BaBe(TaO$_{4}$)F (Cc), temperature: 300 K by ML-DFT (r2SCAN) → phonon thermal conductivity (κ$_{ph}$) 2.90 W m-1 K-1
KHPrNbO5 (P4/nmm), at 300 K by ML-DFT (r2SCAN) → phonon thermal conductivity (κ$_{ph}$) 2.49 W m-1 K-1
Rb$_{2}$PbV$_{6}$Cl$_{18}$ (R$\bar{3}$), temperature: 300 K by ML-DFT (r2SCAN) → phonon thermal conductivity (κ$_{ph}$) 0.68 W m-1 K-1
K$_{2}$Mg$_{3}$SiP$_{4}$ (Ibam), temperature: 300 K by ML-DFT (r2SCAN) → phonon thermal conductivity (κ$_{ph}$) 1.89 W m-1 K-1
Ca$_{2}$YGaAg$_{2}$Se$_{6}$ (I4/mmm), temperature: 300 K by ML-DFT (r2SCAN) → phonon thermal conductivity (κ$_{ph}$) 0.80 W m-1 K-1
Pr$_{2}$MgO$_{4}$ (I4/mmm), temperature: 300 K by ML-DFT (r2SCAN) → phonon thermal conductivity (κ$_{ph}$) 4.3 W m-1 K-1
Ca$_{2}$GaAlSe$_{5}$ (C2/c), temperature: 300 K by ML-r²SCAN+rVV10 → phonon thermal conductivity (κ$_{ph}$) 1.03 W m-1 K-1
scheelite yttrium(III) phosphate, temperature: 300 K by ML-DFT (r2SCAN) → phonon thermal conductivity (κ$_{ph}$) 11.2 W m-1 K-1
Fe$_{4}$S$_{3}$F$_{5}$ (Cmcm), temperature: 300 K by ML-r²SCAN+U → phonon thermal conductivity (κ$_{ph}$) 3.21 W m-1 K-1
YBiS$_{3}$ (P2$_{1}$/m), temperature: 300 K by ML-r²SCAN+rVV10 → phonon thermal conductivity (κ$_{ph}$) 3.41 W m-1 K-1
ZnMoS4 (Pbcn), at 300 K by ML-DFT (r2SCAN) → phonon thermal conductivity (κ$_{ph}$) 2.40 W m-1 K-1
Ba$_{2}$Zr$_{2}$Al$_{3}$InO$_{12}$ (R3m), temperature: 300 K by ML-DFT (r2SCAN) → phonon thermal conductivity (κ$_{ph}$) 3.6 W m-1 K-1
Sr$_{2}$ZnO$_{3}$ (Cmc2$_{1}$), temperature: 300 K by ML-DFT (r2SCAN) → phonon thermal conductivity (κ$_{ph}$) 5.2 W m-1 K-1
hexagonal LaLiSe₂ (lanthanum lithium selenide) (P6₃/mmc), 300 K by ML-DFT (r2SCAN) → phonon thermal conductivity (κ$_{ph}$) 2.79 W m-1 K-1
CsFe2Se3 (Cmcm), at 300 K by ML-r²SCAN+rVV10 → phonon thermal conductivity (κ$_{ph}$) 1.46 W m-1 K-1
AgZnInF6 (P-31c), at 300 K by ML-DFT (r2SCAN) → phonon thermal conductivity (κ$_{ph}$) 1.30 W m-1 K-1
CuBeInSe$_{3}$ (P2$_{1}$), temperature: 300 K by ML-DFT (r2SCAN) → phonon thermal conductivity (κ$_{ph}$) 5.6 W m-1 K-1
GeSiS (C2/c), temperature: 300 K by ML-r²SCAN+rVV10 → phonon thermal conductivity (κ$_{ph}$) 14.1 W m-1 K-1
K$_{2}$Sr$_{3}$Si$_{3}$O$_{10}$ (C2/c), temperature: 300 K by ML-DFT (r2SCAN) → phonon thermal conductivity (κ$_{ph}$) 1.62 W m-1 K-1
V(SeO$_{3}$)$_{2}$ (P2$_{1}$/c), temperature: 300 K by ML-r²SCAN+U → phonon thermal conductivity (κ$_{ph}$) 4.3 W m-1 K-1
AsAl(CuO$_{3}$)$_{2}$ (C2), temperature: 300 K by ML-DFT (r2SCAN) → phonon thermal conductivity (κ$_{ph}$) 6.8 W m-1 K-1
Ba$_{2}$OS (P6$_{3}$/mmc), temperature: 300 K by ML-r²SCAN+rVV10 → phonon thermal conductivity (κ$_{ph}$) 2.46 W m-1 K-1
LaNaO$_{2}$ (P6$_{3}$/mmc), temperature: 300 K by ML-DFT (r2SCAN) → phonon thermal conductivity (κ$_{ph}$) 4.4 W m-1 K-1
SrCd$_{6}$O$_{11}$ (P6$_{3}$/mmc), temperature: 300 K by ML-r²SCAN+U → phonon thermal conductivity (κ$_{ph}$) 2.38 W m-1 K-1